Q: What does ML-r2SCAN give for Sr$_{3}$CdC$_{4}$O$_{7}$ (I4/mcm)?
A: The conduction-band effective mass is 1.34 mₑ.

Task: estimate the ML-r2SCAN+rVV10 result for C10H10Br8N2Sn (P-1).
Answer: conduction-band effective mass 2.51 mₑ

Q: What does ML-r2SCAN give for Ca$_{2}$CsAlF$_{8}$ (P2/m)?
A: The conduction-band effective mass is 0.59 mₑ.

Q: What does ML-r2SCAN give for BaUHfO$_{5}$F$_{2}$ (P2$_{1}$/c)?
A: The conduction-band effective mass is 39 mₑ.

Task: estimate the ML-r2SCAN result for K$_{6}$Na$_{3}$V$_{2}$ZnIr$_{3}$O$_{24}$ (Cm).
Answer: conduction-band effective mass 14.3 mₑ

Task: estimate the ML-r2SCAN+rVV10 result for C$_{9}$H$_{14}$Cl$_{6}$N$_{2}$O$_{4}$ (P2$_{1}$/c).
Answer: conduction-band effective mass 7.5 mₑ

Task: estimate the ML-r2SCAN+U result for Ag$_{4}$NiF$_{6}$ (P4/mnc).
Answer: conduction-band effective mass 0.48 mₑ

Q: What does ML-r2SCAN give for K$_{2}$Ca(SeO$_{4}$)$_{2}$ (C2/c)?
A: The conduction-band effective mass is 0.62 mₑ.

Q: What does ML-r2SCAN give for MgCa2CuF8 (C2)?
A: The conduction-band effective mass is 31 mₑ.

Task: estimate the ML-r2SCAN+U result for SrMn(PO$_{4}$)F$_{2}$ (P2$_{1}$/c).
Answer: conduction-band effective mass 8.5 mₑ

Q: What does ML-r2SCAN+rVV10 give for CaMg3Cd2Te6 (P-1)?
A: The conduction-band effective mass is 0.251 mₑ.

Q: What does ML-r2SCAN+U give for NiSb3O6 (P42)?
A: The conduction-band effective mass is 2.30 mₑ.

Task: estimate the ML-r2SCAN result for PrAlH6 (R-3m).
Answer: conduction-band effective mass 0.41 mₑ

Q: What does ML-r2SCAN+rVV10 give for Ca$_{2}$PbF$_{6}$ (P$\bar{3}$m1)?
A: The conduction-band effective mass is 0.99 mₑ.

Q: What does ML-r2SCAN+rVV10 give for C$_{30}$H$_{32}$N$_{2}$O$_{8}$ (P$\bar{1}$)?
A: The conduction-band effective mass is 7.6 mₑ.

Q: What does ML-r2SCAN+rVV10, without spin-orbit coupling, over all directions give for ZrSb(PO$_{4}$)$_{3}$ (R3c)?
A: The conduction-band effective mass is 0.72 mₑ.

Task: estimate the ML-r2SCAN result for BaCoO2 (C2).
Answer: conduction-band effective mass 1.11 mₑ

Task: estimate the ML-r2SCAN+rVV10 result for Sr(HF)$_{2}$(AsF$_{6}$)$_{2}$ (P$\bar{1}$).
Answer: conduction-band effective mass 0.92 mₑ

Task: estimate the ML-r2SCAN result for ZnCa$_{2}$F$_{6}$ (P2$_{1}$/c).
Answer: conduction-band effective mass 0.63 mₑ

Q: What does ML-r2SCAN+rVV10 give for SrCd$_{2}$Cu$_{8}$Si$_{2}$P$_{18}$ (P2/c)?
A: The conduction-band effective mass is 0.42 mₑ.

Task: estimate the ML-r2SCAN+U result for KU2(PO4)3 (R-3c).
Answer: conduction-band effective mass 14.9 mₑ

Q: What does ML-r2SCAN give for AlB$_{2}$N$_{3}$ (P2$_{1}$/c)?
A: The conduction-band effective mass is 0.73 mₑ.

Q: What does ML-r2SCAN+rVV10 give for Ba$_{6}$Hf$_{3}$O$_{10}$(O$_{2}$)$_{2}$ (C2/c)?
A: The conduction-band effective mass is 1.32 mₑ.

Task: estimate the ML-r2SCAN+rVV10 result for NH$_{4}$CuWSe$_{4}$ (P1).
Answer: conduction-band effective mass 1.37 mₑ